Values estimated by a neural network for known or invented materials (not calculations):

- K2LiMg2Zr2Ge2Au (I4mm): ML-r²SCAN lowest plasma frequency 0.5 eV
- Au2GaAl3Y3Gd9 (No. 63): ML-r²SCAN lowest plasma frequency 1.3 eV